- AlCuPY (P4/nmm), (102)-oriented surface: ML-r²SCAN work function Φ 3.72 eV
- AuNb6Si3Te17 (P-6m2), (11-21)-oriented surface: ML-r2SCAN+rVV10 work function Φ 4.87 eV
- LiTlZr2S4 (R-3m), (10-17) surface: ML-r2SCAN+rVV10 work function Φ 3.63 eV
- Al3Co3Ge (R-3m), (01-15)-oriented surface: ML-r²SCAN work function Φ 4.55 eV
- Dy4GeSe3 (I4/mmm), (103)-oriented surface: ML-r²SCAN work function Φ 2.88 eV
- Se4SnTa (C2/c), (31-3)-oriented surface: ML-r²SCAN work function Φ 5.14 eV
- In3K3Rh9Sn8 (Pmm2), (110)-oriented surface: ML-r2SCAN+rVV10 work function Φ 3.55 eV
- NiAuTe4 (P2/m), (011) surface: ML-r2SCAN+rVV10 work function Φ 4.94 eV